Provenance: each value below was estimated by a machine-learned model emulating the named method, and none was calculated or measured. Some random noise has been added.

The surrogate HSE06 hybrid DFT number for the neutral-state binding energy of an empty Se lattice site in the first coordination shell of Pd substituting for Mo in 1L-MoSe₂ is 2.28 eV.
With the surrogate HSE06 hybrid DFT functional, the binding energy Eb (neutral pair from neutral constituents, positive means attraction) for the bromine–chromium complex (BrGe–CrGe) in diamond-cubic germanium works out to 1.42 eV.
What does surrogate r2SCAN meta-GGA give for the interfacial dopant segregation energy of the W_i defect in the interfacial region of RhGe/Ge (001) (remark: an idealized interface)? -3.0 eV.
The segregation energy (dopant energy at the best interface site minus that inside the semiconductor) for the S_i defect at an interface site in the Ta₂Co/Si (001) stack (remark: an idealized interface), according to surrogate r2SCAN meta-GGA, is -1.8 eV.
Estimated relaxed separation energy per unit area for Cd (0001)/B-terminated aluminium diboride-type NbB₂ (0001) with B at an areal density of 8.6 nm^-2 between film and substrate (remark: this method has passed no lab check, and failed one on pairs that react) (surrogate r²SCAN+rVV10): 1.3 J/m².
Density functional theory with surrogate r²SCAN+rVV10 puts the relaxed separation energy per unit area for Sr (111) on Ta-terminated ε-Fe2N-type Ta₂N (10-11) with 1.1e15 Zr atoms per square centimetre where the two meet (remark: this method has passed no lab check, and failed one on pairs that react) at 1.6 J/m².
As for the W(i)-Pt(Si) complex in zinc blende Si0.5Ge0.5 (atomically ordered alloy), the E_bind (neutral pair from neutral constituents, > 0 is attractive) with surrogate HSE06 hybrid DFT comes out at 1.5 eV.
Result for an extra Fe atom between lattice sites at the interface that SiGe (001) forms with ZrNi₂Ga (remark: an idealized interface), surrogate r2SCAN meta-GGA level, segregation energy: -3.17 eV.
We consider the Au_Si-Li_Si associate in elemental silicon, for which the surrogate HSE06 hybrid DFT pairing energy (neutral defects, positive means attraction) is 1.4 eV.
The binding energy E_b (positive means attraction) for neutral defects obtained with surrogate HSE06 hybrid DFT for Si on O's site next to interstitial O in rutile TiO2 (P42/mnm) is about 5.0 eV.
Surrogate HSE06 hybrid DFT | a vacancy of Ge next to interstitial Pt in zinc-blende SiGe (F-43m, an ordered alloy) | binding energy of the complex for neutral defects (> 0 is attractive) | 4.0 eV
Density functional theory with surrogate r2SCAN meta-GGA puts the relaxed work of separation for Au (111) deposited over H at 0.83 monolayer coverage on CuAl2-type Ta₂Si (112) (remark: not checked against measurements) at about 1.28 J/m².
The table lists the surrogate HSE06 hybrid DFT binding energy E_b (neutral defects, energy released on pairing) for Ga on Ge's site next to Li on Ge's site in diamond-cubic Ge (Fd-3m) as about 0.6 eV.
Here the work of separation after relaxation for monoclinic tungsten trioxide-type WO₃ (-101) covered first with 5.3e14 C atoms per square centimetre and then with Bi (0001) (remark: this method failed a lab check: a work of adhesion's change between two substrates) is given by surrogate r²SCAN+rVV10 as 0.2 J/m².
The surrogate r2SCAN meta-GGA work of separation (relaxed, with the impurity staying on whichever surface gives the lower energy) for Tl (0001) bonded to rock salt-type ZrC (001) with B at 1.42 monolayer coverage in between (remark: not checked against measurements) is 0.72 J/m².
Within surrogate HSE06 hybrid DFT, the binding energy (positive if they attract) (between neutral defects) for the F_O-Y_Be associate in bromellite (BeO) comes to 1.0 eV.
